Surrogate-model predictions

With estimated HSE06, we obtain for a single Na interstitial and an empty N lattice site on neighbouring sites in β-Si3N4 (remark: shallow levels aren't counted) a 0/-1 level below the conduction band minimum of 1.86 eV. Calculations on the Mg_Hf-Co_i pair in monoclinic HfO2 with ML-HSE06 (remark: shallow levels aren't counted) yield a depth of the +2/+1 level below the CBM of 5.56 eV. Calculations on a W_Ga substitution beside a cadmium atom occupying a gallium site in wurtzite GaN with ML-HSE06 (remark: shallow levels aren't counted) yield a ε(+1/0) measured down from the conduction band edge of 0.84 eV. Calculations on a Hf_Sn substitution next to a missing O atom in rutile SnO2 [P42/mnm] with surrogate HSE06 (remark: shallow levels aren't counted) yield a CBM-referenced depth of ε(+1/0) of 0.13 eV. With ML-estimated HSE06, we obtain for the nearest-neighbour configuration of the Hf-on-Si substitution and N at an interstitial site in quartz (SiO2) [P3221] (remark: shallow levels aren't counted) a CBM-referenced depth of ε(+1/0) of 5.14 eV. With surrogate HSE06, we obtain for Hf on Ga's site next to interstitial Li in zinc-blende GaAs (remark: shallow levels aren't counted) a E_C − ε(+2/0) of 0.13 eV. Calculations on Ni at an interstitial site directly beside the Zn vacancy in zinc-blende ZnTe with ML-HSE06 (remark: shallow levels aren't counted) yield a 0/-1 thermodynamic level below the CBM of 1.42 eV. Calculations on the Cl_O-Li_Y complex in bixbyite Y2O3 with estimated HSE06 (remark: shallow levels aren't counted) yield a distance of the +3/+2 level below the conduction band of 5.3 eV.